Estimated by a model fitted to DFT

alpha-Al₂O₃ [R3̄c, No. 167], B_Al–Zn_Al center
functional: surrogate HSE06 hybrid DFT
complex binding energy (> 0 is attractive) for neutral pair from neutral constituents: 0.65 eV

low quartz (SiO₂), Ge_Si–Liᵢ center
functional: ML-predicted HSE06 hybrid DFT
complex binding energy (> 0 is attractive) for neutral pair from neutral constituents: 1.8 eV

orthorhombic HfO₂ [Pca2₁, No. 29], Ba_Hf–Ta_Hf center
functional: estimated HSE06 hybrid DFT
complex binding energy (> 0 is attractive) for Ba_Hf′′ + Ta_Hf′′′′ -> (Ba_Hf–Ta_Hf)′′′′′′: -0.79 eV

wurtzite AlN [P63mc], Fe on Al's site next to Mg on Al's site
functional: ML-predicted HSE06 hybrid DFT
complex binding energy (> 0 is attractive) for Fe_Al× + Mg_Al′ -> (Fe_Al–Mg_Al)′: 0.08 eV

wurtzite GaN [P63mc], Cd on Ga's site next to Hf on Ga's site
functional: ML-HSE06 hybrid DFT
complex binding energy (> 0 is attractive) for neutral pair from neutral constituents: 3.29 eV

monoclinic Ga₂O₃, Be_Ga–W_Ga center
functional: ML-estimated HSE06 hybrid DFT
complex binding energy (> 0 is attractive) for Be_Ga′ + W_Ga• -> (Be_Ga–W_Ga)×: 0.51 eV